* Ag₆VNbS₈ (space group P4̄m2): ML-r2SCAN+rVV10 and r2SCAN largest longitudinal piezoelectric voltage constant 104 mV m/N
* Ba₂PO₅ (space group I4mm): ML-DFT-r2SCAN largest longitudinal piezoelectric voltage constant 94 mV m/N
* Li₃Ga₆Ge₃TeP₃Se₈ (space group P2): ML-r2SCAN+rVV10 and r2SCAN largest longitudinal piezoelectric voltage constant 24 mV m/N
* CaBe₃O₄ (space group Cm): ML-DFT-r2SCAN largest longitudinal piezoelectric voltage constant 88 mV m/N
* Na₄V₄Cr₂Rh₂O₂₁ (space group P2₁): ML-r2SCAN+U and HSE06 largest longitudinal piezoelectric voltage constant 61 mV m/N
* V2Fe4Tc3SO18 (space group I4cm): ML-r2SCAN+U and HSE06 largest longitudinal piezoelectric voltage constant 14 mV m/N
* BiMn₂ScF₆ (space group R3): ML-DFT-r2SCAN largest longitudinal piezoelectric voltage constant 121 mV m/N
* Co₂BeSnSe₄ (space group C2): ML-DFT-r2SCAN largest longitudinal piezoelectric voltage constant 30 mV m/N
* Na₂HgSnSe₂S₂ (space group Fmm2): ML-r2SCAN+rVV10 and r2SCAN largest longitudinal piezoelectric voltage constant 172 mV m/N
* ZnGaSbSe (space group Cmc21): ML-r2SCAN+rVV10 and r2SCAN largest longitudinal piezoelectric voltage constant 18 mV m/N
* AgMn₂GaTe₄ (space group I4̄2m): ML-r2SCAN+rVV10 and PBEsol+U largest longitudinal piezoelectric voltage constant 18 mV m/N
* Li₃TaTe₄ (space group P4̄3m): ML-r2SCAN+rVV10 and r2SCAN largest longitudinal piezoelectric voltage constant 144 mV m/N